Estimates for ideal, clean interfaces

{"compound": "CuZn(110)/YTaO4(−111) interface", "method": "ML-estimated r2SCAN+rVV10", "remark": "this method failed a lab check: a work of adhesion's change between two substrates", "interfacial work of separation [J m⁻²]": 0.68}